Surrogate-model predictions

When the A15 Nb3Au(111)/C15 NdMg2(111) interface is calculated with surrogate r²SCAN+rVV10, the ideal work of separation (W_sep) is 2.85 J/m^2.
When the cubic LiBr(110)/orthorhombic InGaN2(100) [wurtzite (11-20)] interface is calculated with surrogate r²SCAN+rVV10, the ideal work of separation (W_sep) is 0.61 J/m^2.
We ran surrogate r²SCAN+rVV10 on the cubic ZrRu(110)/tetragonal ScVO4(101) interface (remark: this method failed a lab check: work of separation) and found that its ideal work of separation (W_sep) is 2.33 J/m^2.
When the orthorhombic Si2N2O(110)/cubic Cu3VS4(110) interface is calculated with surrogate r²SCAN+rVV10, the ideal work of separation (W_sep) is 1.09 J/m^2.
We ran surrogate r²SCAN+rVV10 on the rhombohedral AlF3(01-12)/cubic CsPbF3(110) interface and found that its ideal work of separation (W_sep) is 1.06 J/m^2.
We ran surrogate r²SCAN+rVV10 on the cubic FeNi3(110)/rhombohedral RbNdSe2(10-11) interface (remark: this method failed a lab check: work of separation) and found that its ideal work of separation (W_sep) is 1.29 J/m^2.
When the orthorhombic Ru2Si(100)/orthorhombic PtSi(100) interface is calculated with surrogate r²SCAN+rVV10, the ideal work of separation (W_sep) is 4.39 J/m^2.
We ran surrogate r²SCAN+rVV10 on the fluorite-type DyH2(111)/hexagonal AlB2(0001) interface and found that its ideal work of separation (W_sep) is 2.77 J/m^2.
We ran surrogate r²SCAN+rVV10 on the tetragonal Mo5Ge3(100)/tetragonal Nb4N5(100) interface and found that its ideal work of separation (W_sep) is 2.02 J/m^2.
When the tetragonal Ba2CaWO6(001)/monoclinic Ga2O3(100) interface is calculated with surrogate r²SCAN+rVV10, the ideal work of separation (W_sep) is 1.48 J/m^2.
We ran surrogate r²SCAN+rVV10 on the fcc Pd(110)/pyrite-type CuS2(110) interface and found that its ideal work of separation (W_sep) is 2.79 J/m^2.
When the cubic YSe(100)/cubic InAs(100) interface is calculated with surrogate r²SCAN+rVV10 (remark: this method failed a lab check: work of separation), the ideal work of separation (W_sep) is 1.02 J/m^2.
When the hexagonal YCu5(0001)/cubic AuZn(111) interface is calculated with surrogate r²SCAN+rVV10, the ideal work of separation (W_sep) is 2.89 J/m^2.
We ran surrogate r²SCAN+rVV10 on C2/c Cu6Sn5(100) on Pm-3m LaPd3(110) and found that its ideal work of separation (W_sep) is 2.81 J/m^2.
We ran surrogate r²SCAN+rVV10 on Immm V3B4(110) on F-43m CdTe(100) (remark: this method failed a lab check: work of separation) and found that its ideal work of separation (W_sep) is 1.31 J/m^2.
We ran surrogate r²SCAN+rVV10 on the α-V3S(100)/monoclinic TiS3(10-1) interface (remark: this method failed a lab check: work of separation) and found that its ideal work of separation (W_sep) is 2.8 J/m^2.
When P-6m2 NbN(10-10) on Fm-3m Al(110) is calculated with surrogate r²SCAN+rVV10, the ideal work of separation (W_sep) is 2.37 J/m^2.
When Ag(001) on Ta3N5(110) (pseudobrookite structure) is calculated with surrogate r²SCAN+rVV10 (remark: this method failed its lab check), the separation work is 1.1 J/m^2.
We ran surrogate r²SCAN+rVV10 on the tetragonal Ba2HfS4(110)/orthorhombic Ba2ZnSb2(110) interface and found that its ideal work of separation (W_sep) is 0.69 J/m^2.
When the orthorhombic TiSi(001)/fcc Co(100) interface is calculated with surrogate r²SCAN+rVV10, the ideal work of separation (W_sep) is 3.8 J/m^2.
We ran surrogate r²SCAN+rVV10 on the monoclinic Ga2Se3(010)/tetragonal TlInSe2(110) interface and found that its ideal work of separation (W_sep) is 0.87 J/m^2.
We ran surrogate r²SCAN+rVV10 on Cmcm TaB(010) on P42/mnm SnO2(100) (remark: this method failed a lab check: work of separation) and found that its ideal work of separation (W_sep) is 4.25 J/m^2.
We ran surrogate r²SCAN+rVV10 on Fd-3m Bi2Ir2O7(100) on Fm-3m NbC(100) and found that its ideal work of separation (W_sep) is 1.82 J/m^2.
When the cubic Pd13Te3(100)/face-centered cubic Ag(100) interface is calculated with surrogate r²SCAN+rVV10, the ideal work of separation (W_sep) is 2.33 J/m^2.